Read every value below as a machine-learned estimate of what the stated method would give, not as a calculation or measurement. Some random noise has been added.

For the relaxed adhesion energy (work per area to split the interface, minimized over which surface keeps the impurity) of the In(101)/Hf-ended aluminium diboride-type HfB2(0001) interface with Cl at an areal density of 5.2 nm^-2 (remark: not checked against measurements), surrogate r2SCAN yields 0.57 J/m2.
Result for rutile-type SnO2(110) coated with Al(111), with Mn at an areal density of 7.0 nm^-2 at the boundary (remark: this method failed a lab check: a work of adhesion's change between two substrates), surrogate r2SCAN+rVV10 level, relaxed separation energy per unit area: 2.2 J/m2.
Next is Au(001) on TiN(001) (rock salt structure) with Cl at an areal density of 7.5 nm^-2 between them (remark: this method has passed no lab check, and failed one on pairs that react), where surrogate r2SCAN+rVV10 puts the relaxed work of separation at 0.63 J/m².
When Al(001)/Mg-ended cubic perovskite-type KMgF3(001) with 7.6 atoms/nm² of C between film and substrate (remark: not checked against measurements) is treated with surrogate r2SCAN, the relaxed work of adhesion is 0.6 J/m2.
For the interfacial work of separation of W(110) on S-ended 211 MAX-type Ti2SC(0001) with C at 10.2 atoms per nm² trapped beneath the film (remark: this method has passed no lab check, and failed one on pairs that react), surrogate r2SCAN+rVV10 yields 1.1 J/m².
At the surrogate r2SCAN level, the interfacial work of separation for the Ir(111)/monazite-type LaPO4(001) stack with H at 3/4 monolayer coverage between the layers (remark: not checked against measurements) is 0.2 J/m2.
Evaluating the work of separation after relaxation for the Cu(001)-on-NbC(110) (rock salt structure) interface carrying a sheet density of 1.3e15 F atoms per cm² (remark: not checked against measurements) with surrogate r2SCAN gives 1.1 J/m2.
Note on Ni(111) on Al2O3(100) (β-gallia structure) with C at an areal density of 12.3 nm^-2 between them (remark: not checked against measurements): work of adhesion (energy per area to part the interface into relaxed surfaces, leaving the impurity where the energy is lower) with surrogate r2SCAN is 0.2 J/m².
For the interface between Al(111) and Li2O(111) (antifluorite structure) containing H impurities at 4.8e14 cm⁻² (remark: not checked against measurements), we find the surrogate r2SCAN relaxed separation work (lower of the values for leaving the impurity on the film or on the substrate) to be about 0.37 J/m².
The interfacial work of separation for TiN(001) on MnP-type NiGe(210) with N at 7.0 atoms per nm² trapped beneath the film (remark: this method has passed no lab check, and failed one on pairs that react), according to surrogate r2SCAN+rVV10, is 1.9 J/m2.
System: Ag(111) on rutile-type SnO2(100) with H at a coverage of 0.90 ML where the two meet (remark: not checked against measurements); functional: surrogate r2SCAN; relaxed interfacial work of separation: 0.0 J/m2.
The work of adhesion (energy per area to part the interface into relaxed surfaces, leaving the impurity where the energy is lower) obtained with surrogate r2SCAN for an overlayer of Au(111) on IrO2(110) (rutile structure) with Mg at a dose of 1.1e15 cm^-2 at the buried interface (remark: not checked against measurements) is about 2.55 J/m2.
Note that the surrogate r2SCAN+rVV10 interfacial work of separation (both surfaces relaxed, impurity retained by the one that binds it more strongly) for La(111) deposited over F at a coverage of 3/4 ML on Al-ended Ti3AlC2(0001) (312 MAX structure) (remark: this method has passed no lab check, and failed one on pairs that react) is about 1.60 J/m2.
We report the surrogate r2SCAN interfacial work of separation for Al3Sc(111)/B-ended HfB2(0001) (aluminium diboride structure) with an amount of C equivalent to 1/3 ML between film and substrate (remark: not checked against measurements) as 2.8 J/m².
When Cd(0001) on FeSi-type RhSi(001) with 8.2e14 atoms/cm² of O between them (remark: this method has passed no lab check, and failed one on pairs that react) is treated with surrogate r2SCAN+rVV10, the interfacial work of separation is 1.1 J/m2.
The predicted relaxed work of adhesion for the Nb(110)/anti-rutile-type Ti2N(111) boundary decorated with H at 7.8 atoms per nm² (remark: not checked against measurements), using surrogate r2SCAN, is 2.6 J/m².
